Estimates from a network trained on simulations (not simulated directly):

We ran ML-r2SCAN+rVV10 on Sr2AgSi in R3m and found that its bulk modulus B0 is 23.1 GPa. We ran ML-r2SCAN with HSE06 band edges on substitutional fluorine on the sulfur site (FS) in ruthenium disulfide in Pa-3 (remark: further charges may be stable) and found that its donor level (+/0) above Ev is 1.19 eV. We ran ML-DFT-r2SCAN on a DyRu2Ca4(211) slab in I4/mmm and found that its surface energy per unit area is 0.67 J m-2. When GaAl2P3 in C2/m is calculated with ML-r2SCAN, quasi-harmonic to first order, the αV/3 at 300 K (r2SCAN) is 4.2 ×10⁻⁶ K⁻¹. We ran ML-DFT-r2SCAN on the (102) surface of ErCo3P2 in Pmmn and found that its surface energy per unit area is 1.86 J m-2. We ran ML-DFT-r2SCAN on CaV4Mg2 in I4/mmm and found that its intrinsic resistivity at 300 K is 67 micro-ohm cm. We ran ML-DFT-r2SCAN on a Sr8Si6Ru(1-10) slab in P-1 and found that its surface energy per unit area is 0.61 J m-2. When Nb5N4Ga in I4/m is calculated with ML-DFT-r2SCAN, the predicted electronic band gap is 0.00 eV. When amorphous Si65Sc22Ti13 oxynitride with 5% N is calculated with an ML model of a learned potential, the mass per unit volume is 2.65 g/cm³. We ran ML-DFT-r2SCAN on non-crystalline Ge0.4S0.33Te0.27 (remark: a learned potential made the glass) and found that its εs is 16.2. We ran ML-DFT-r2SCAN on InAlAs2(001) with an Au5Sn overlayer and found that its interface energy E_int is 0.28 J m-2. When the junction between Si0.21875Ge0.75Sn0.03125 and Si0.0625Ge0.9375, strained to Ge (110) is calculated with ML-HSE06+SOC (remark: this method failed a lab check), the conduction band lineup (Si0.0625Ge0.9375 measured from Si0.21875Ge0.75Sn0.03125) is -0.02 eV.